Surrogate-model predictions

| compound | symmetry | system | theory | remark | result |
|---|---|---|---|---|---|
| wurtzite AlN | - | V_N–V_N complex | ML-predicted HSE | shallow levels aren't counted | triple donor level (3+/2+) below Ec 5.03 eV |
| corundum (Al2O3) | - | Mn_i–Cl_i complex | ML-HSE | shallow levels aren't counted | transition level (4+/3+) below Ec 6.88 eV |
| C | Fd-3m | S migration by the interstitial mechanism, diamond-cubic, charge +2 | ML-predicted r²SCAN | - | migration barrier 2.27 eV |
| hafnon (HfSiO4) | - | V_Hf–Mg_Hf complex | estimated HSE | - | binding energy Eb for (Mg_Hf-V_Hf)⁻ from Mg_Hf⁻ + V_Hf⁰ (> 0 is attractive) 1.02 eV |
| fluorite-type CaF2 | - | interstitial Cr (Cr_i) diffusion, 1+ charge state | ML-r²SCAN | - | migration barrier 1.7 eV |
| zinc-blende GaSb | - | V_Ga–Na_Ga complex | ML-predicted HSE | - | binding energy Eb for Fermi level in the middle of the gap (> 0 is attractive) 0.24 eV |
| 4H-SiC | - | Fe_i–Sc_C complex | surrogate HSE | shallow levels aren't counted | donor level (+/0) above Ev 1.6 eV |
| β-Ga2O3 | - | V_O-mediated Te_O diffusion, neutral charge state | ML-predicted r²SCAN | - | migration barrier 3.59 eV |